Machine-learning estimates, not calculations

surrogate r²SCAN+rVV10 run on P4/nmm CuMnAs(001) on P6/mmm LaCu2(0001) finished: ideal work of separation (W_sep) = 2.91 J m⁻²
surrogate r²SCAN+rVV10 run on LaCuOS(001) deposited on AgLaOS(102) finished: ideal work of separation (W_sep) = 1.47 J m⁻²
surrogate r²SCAN+rVV10 run on Fm-3m Al(100) on I41/amd Mo2N(100) finished: ideal work of separation (W_sep) = 2.95 J m⁻²
surrogate r²SCAN+rVV10 run on Co2FeSi(111) deposited on Pd3Te2(110) finished: ideal work of separation (W_sep) = 3.28 J m⁻²
surrogate r²SCAN+rVV10 run on Rh(111) deposited on hexagonal ZnS(0001)A [4H polytype] (remark: this method failed a lab check: work of separation) finished: ideal work of separation (W_sep) = 1.84 J m⁻²
surrogate r²SCAN+rVV10 run on Hf(10-11) deposited on TaO2(101) finished: ideal work of separation (W_sep) = 2.98 J m⁻²
surrogate r²SCAN+rVV10 run on LaGa2(10-12) deposited on Ca4P2O(001) (remark: this method failed a lab check: work of separation) finished: ideal work of separation (W_sep) = 1.29 J m⁻²
surrogate r²SCAN+rVV10 run on P6/mmm ThIr5(10-10) on Fm-3m TiN(100) finished: ideal work of separation (W_sep) = 2.47 J m⁻²
surrogate r²SCAN+rVV10 run on TiRe(100) deposited on Ta3Al2C(100) finished: ideal work of separation (W_sep) = 6.4 J m⁻²
surrogate r²SCAN+rVV10 run on InBi(001) deposited on BaAgSb(10-10) (remark: this method failed a lab check: work of separation) finished: ideal work of separation (W_sep) = 0.79 J m⁻²
surrogate r²SCAN+rVV10 run on Cu(001) coating on rutile-type TiO2(100) (remark: this method failed a lab check: a work of adhesion's change between two substrates) finished: separation work = 0.92 J m⁻²
surrogate r²SCAN+rVV10 run on Ac(110) deposited on ScRh3(110) finished: ideal work of separation (W_sep) = 3.83 J m⁻²
surrogate r²SCAN+rVV10 run on Zr(0001) deposited on PdCu3(100) finished: ideal work of separation (W_sep) = 4.12 J m⁻²
surrogate r²SCAN+rVV10 run on Nb(110) deposited on cubic GeTe(111) (remark: this method failed a lab check: work of separation) finished: ideal work of separation (W_sep) = 2.73 J m⁻²
surrogate r²SCAN+rVV10 run on WSi2(110) deposited on Mg3Sb2(10-11) (remark: this method failed a lab check: work of separation) finished: ideal work of separation (W_sep) = 1.54 J m⁻²
surrogate r²SCAN+rVV10 run on Pnma CoB(210) on P-4m2 AlGaAs2(001) [zincblende (100)] (remark: this method failed a lab check: work of separation) finished: ideal work of separation (W_sep) = 1.74 J m⁻²
surrogate r²SCAN+rVV10 run on TaSi2(0001) deposited on hexagonal CdSe(0001)A (remark: this method failed a lab check: work of separation) finished: ideal work of separation (W_sep) = 1.22 J m⁻²
surrogate r²SCAN+rVV10 run on Cd(0001) coating on ZnF2(110) (remark: this method failed a lab check: a work of adhesion's change between two substrates) finished: separation work = 0.5 J m⁻²
surrogate r²SCAN+rVV10 run on Cu(111) deposited on HgPo(110) finished: ideal work of separation (W_sep) = 1.85 J m⁻²
surrogate r²SCAN+rVV10 run on PtS(001) deposited on SrSe(100) finished: ideal work of separation (W_sep) = 0.34 J m⁻²
surrogate r²SCAN+rVV10 run on MnAl(001) deposited on Cu3NbSe4(100) (remark: this method failed a lab check: work of separation) finished: ideal work of separation (W_sep) = 1.51 J m⁻²
surrogate r²SCAN+rVV10 run on Bi2O2Te(103) deposited on KH(110) finished: ideal work of separation (W_sep) = 0.64 J m⁻²
surrogate r²SCAN+rVV10 run on Cmcm TiSi2(010) on Pm-3m HfRu(110) finished: ideal work of separation (W_sep) = 3.99 J m⁻²
surrogate r²SCAN+rVV10 run on P63/mmc Mg(10-10) on Fm-3m Al(110) finished: ideal work of separation (W_sep) = 1.36 J m⁻²
surrogate r²SCAN+rVV10 run on TmIn3(100) deposited on MgAg(110) finished: ideal work of separation (W_sep) = 1.74 J m⁻²
surrogate r²SCAN+rVV10 run on ZrGe2(001) deposited on GaP(110) (remark: this method failed a lab check: work of separation) finished: ideal work of separation (W_sep) = 1.13 J m⁻²
surrogate r²SCAN+rVV10 run on Fm-3m Au(111) on P63/mmc Li3As(0001) (remark: this method failed a lab check: work of separation) finished: ideal work of separation (W_sep) = 1.16 J m⁻²
surrogate r²SCAN+rVV10 run on PdHg(101) deposited on NdSe(100) finished: ideal work of separation (W_sep) = 1.63 J m⁻²
surrogate r²SCAN+rVV10 run on RuAl(110) coating on Si2N2O(110) (remark: this method failed its lab check) finished: separation work = 2.1 J m⁻²
surrogate r²SCAN+rVV10 run on Ni(111) coating on VC(110) (remark: this method has passed no lab check, and failed one on pairs that react) finished: separation work = 4.79 J m⁻²
surrogate r²SCAN+rVV10 run on LaPt2(110) deposited on Hf(0001) finished: ideal work of separation (W_sep) = 4.18 J m⁻²
surrogate r²SCAN+rVV10 run on LaH2(111) deposited on NaBr(100) (remark: this method failed a lab check: work of separation) finished: ideal work of separation (W_sep) = 0.37 J m⁻²